Surrogate-model predictions

| crystal | space group | system | functional | remark | result |
|---|---|---|---|---|---|
| Si | - | Co(i)-Ag(Si) associate | ML-DFT-HSE06 | shallow levels aren't counted | trap level E_t − E_v (+1/0) 0.39 eV |
| monoclinic HfO2 | - | C(i)-Ca(Hf) associate | ML-DFT-HSE06 | - | binding energy E_b for (Ca(Hf)–C(i))^{-1} formed from Ca(Hf)^{-2} + C(i)^{+1} (positive if bound) 1.14 eV |
| SiC | P6_3mc, no. 186 | migration of the nitrogen interstitial, 4H, triply positive | ML-estimated DFT-r2SCAN | - | migration barrier 1.8 eV |
| beta-Si3N4 | P6_3/m, no. 176 | V(Si)-V(N) associate | ML-DFT-HSE06 | - | binding energy E_b for (V(N)–V(Si))^{-3} formed from V(N)^{-1} + V(Si)^{-2} (positive if bound) 4.66 eV |
| alpha-Al2O3 | - | Ta(Al)-Ca(Al) associate | estimated DFT-HSE06 | - | binding energy E_b for n-type limit, E_F = E_c (positive if bound) -0.52 eV |
| 2H-WS2 | P6_3/mmc, no. 194 | Ni(i)-Y(W) associate | ML-estimated DFT-HSE06 | - | binding energy E_b for neutral pair from neutral constituents (positive if bound) 1.35 eV |
| ordered Hf0.5Zr0.5O2 | Pc, no. 7 | Cr(i)-Li(Hf) associate, alloy in an ordered configuration | ML-predicted DFT-HSE06 | shallow levels aren't counted | trap level E_t − E_v (−3/−4) 5.49 eV |
| monoclinic ZrO2 | - | H(i)-Mn(Zr) associate | ML-estimated DFT-HSE06 | shallow levels aren't counted | trap level E_t − E_v (+3/+2) 0.38 eV |
| GaN | - | F(i)-Na(Ga) associate | ML-estimated DFT-HSE06 | - | binding energy E_b for n-type limit, E_F = E_c (positive if bound) -0.28 eV |
| Ga2O3 | C2/m, no. 12 | oxygen-vacancy-assisted migration of oxygen-site selenium, β-phase, net charge 0 | surrogate DFT-r2SCAN | - | migration barrier 3.62 eV |
| AlN | - | migration of the sulfur interstitial, doubly positive | estimated DFT-HSE06 | - | migration barrier 1.67 eV |
| ZnO | - | Cr(i)-N(O) associate | ML-estimated DFT-HSE06 | shallow levels aren't counted | trap level E_t − E_v (+2/+1) 1.12 eV |